Surrogate-model predictions

| Crystal | Theory | Remark | Separation work [J/m²] |
|---|---|---|---|
| tetragonal Ti5Si4(100)/rhombohedral NaErS2(0001) stack | ML-estimated r2SCAN+rVV10 | this method failed a lab check: work of separation | 1.2 |